# Properties predicted by machine learning for possibly hypothetical materials

Pr2YP15 (P-1, triclinic) / ML-DFT (r2SCAN) / polaron-renormalised hole mass: 0.87 mₑ
Y2SnSe4 (Cmc21, orthorhombic) / ML-r2SCAN+rVV10 and r2SCAN / polaron-renormalised hole mass: 0.73 mₑ
Pd2GeS3 (P4/nbm, tetragonal) / ML-DFT (r2SCAN) / polaron-renormalised hole mass: 0.82 mₑ
Ba3Sr2Ca3Mg4Se12 (P21/c, monoclinic) / ML-r2SCAN+rVV10 and r2SCAN / polaron-renormalised hole mass: 1.44 mₑ
Ag2SiSe2S (Cmc21, orthorhombic) / ML-r2SCAN+rVV10 and r2SCAN / polaron-renormalised hole mass: 1.41 mₑ
Hg2P3I (C2/c, monoclinic) / ML-DFT (r2SCAN) / polaron-renormalised hole mass: 0.60 mₑ
Ba2GeSiP4 (Fddd, orthorhombic) / ML-DFT (r2SCAN) / polaron-renormalised hole mass: 0.92 mₑ
Zn8Se2S7 (P63/m, hexagonal) / ML-r2SCAN+rVV10 and r2SCAN / polaron-renormalised hole mass: 1.69 mₑ
AgZnInSe3 (Cm, monoclinic) / ML-r2SCAN+rVV10 and r2SCAN / polaron-renormalised hole mass: 0.68 mₑ
MgScZn2HgSe9 (C2/c) / ML-r2SCAN+rVV10 and r2SCAN / polaron-renormalised hole mass: 1.32 mₑ
ZnAlGaTeS3 (P1, triclinic) / ML-r2SCAN+rVV10 and r2SCAN / polaron-renormalised hole mass: 0.89 mₑ
C8H12N8O5 (P-1) / ML-DFT (r2SCAN) / polaron-renormalised hole mass: 10.1 mₑ
Sn2OH2 (C2/m, monoclinic) / ML-r2SCAN+rVV10 and r2SCAN / polaron-renormalised hole mass: 1.16 mₑ
MgIn2GaAs7 (I-4m2, tetragonal) / ML-r2SCAN+rVV10 and r2SCAN / polaron-renormalised hole mass: 0.45 mₑ
Lu4ZnTe7 (P-3m1, trigonal) / ML-r2SCAN+rVV10 and r2SCAN / polaron-renormalised hole mass: 0.53 mₑ
Ra3Sb2O6 (I4/mmm, tetragonal) / ML-DFT (r2SCAN) / polaron-renormalised hole mass: 0.55 mₑ
CaAg2SiS4 (I-42m, tetragonal) / ML-r2SCAN+rVV10 and r2SCAN / polaron-renormalised hole mass: 0.87 mₑ
LaAlTe3 (P21212) / ML-r2SCAN+rVV10 and r2SCAN / polaron-renormalised hole mass: 0.65 mₑ
GeS2 (P21) / ML-r2SCAN+rVV10 and r2SCAN / polaron-renormalised hole mass: 2.32 mₑ
GdZrO4 (P1, triclinic) / ML-DFT (r2SCAN) / polaron-renormalised hole mass: 9.2 mₑ
NpP2ClO8 (C2/m) / ML-DFT (r2SCAN) / polaron-renormalised hole mass: 8.4 mₑ
Ca3AsN (Imma, orthorhombic) / ML-r2SCAN+rVV10 and r2SCAN / polaron-renormalised hole mass: 0.50 mₑ
Zn2ScSbO6 (R3, rhombohedral) / ML-DFT (r2SCAN) / polaron-renormalised hole mass: 9.5 mₑ
SrAl4Nb2O12 (I4/m, tetragonal) / ML-DFT (r2SCAN) / polaron-renormalised hole mass: 6.9 mₑ